Surrogate-model predictions

Task: estimate the ML-estimated r2SCAN+rVV10 result for the Ta2AlC(0001)/CrO2(101) interface.
Answer: interface separation energy 4.34 J/m^2

Q: What does ML-estimated r2SCAN+rVV10 give for the MgB2(10-11)/LaPd3(110) interface?
A: The interface separation energy is 3.04 J/m^2.